crystal	symmetry	theory	remark	result
Pd<sub>5</sub>PtGeGa<sub>2</sub>	P2<sub>1</sub>2<sub>1</sub>2<sub>1</sub>, #19	ML-DFT-r2SCAN	-	shear modulus μ 41 GPa
a-SiO<sub>2</sub>/a-HfO<sub>2</sub> interface with Bi–Yb oxide interlayer (cation ratio 50:50)	-	ML-DFT-r2SCAN	a learned potential made the glass; this method failed a lab check; the HfO2 is largely crystalline	V<sub>t</sub> shift -0.54 V
crystalline IrPt/amorphous silica stack	-	ML-DFT-r2SCAN	a learned potential made the glass; this method failed a lab check	effective work function 5.3 eV
non-crystalline GeTeSe (atomic ratio Ge:Te:Se = 19:67:14)	-	ML-r²SCAN with HSE06's shift	a learned potential made the glass; this method failed a lab check	predicted E<sub>g</sub> (Tauc) 0.7 eV
I-42d CuAlS2(110) on P21/c Ba2TiO4(001)	-	ML-r²SCAN+rVV10 with HSE06 band edges	-	hole barrier from CuAlS<sub>2</sub> into Ba<sub>2</sub>TiO<sub>4</sub> 1.5 eV
amorphous Ho<sub>0.6</sub>Lu<sub>0.4</sub>O<sub>1.5</sub>/4H-SiC	-	ML-r²SCAN with hybrid band edges	a learned potential made the glass; this method failed a lab check; 4f levels left out	conduction-band offset ΔE<sub>c</sub> (Ho<sub>0.6</sub>Lu<sub>0.4</sub>O<sub>1.5</sub> relative to 4H-SiC) -0.1 eV
AlGaN (75% Al)/Mg<sub>0.375</sub>Cd<sub>0.25</sub>Zn<sub>0.375</sub>O heterojunction grown on GaN(0001)	-	ML-HSE06 with spin–orbit coupling	this method failed a lab check	electron barrier from Al<sub>0.75</sub>Ga<sub>0.25</sub>N into Mg<sub>0.375</sub>Cd<sub>0.25</sub>Zn<sub>0.375</sub>O -1.4 eV
TiRh<sub>3</sub> deposited on indium phosphide (110)	-	ML-DFT-r2SCAN	-	energy per unit interface area 0.0 J/m^2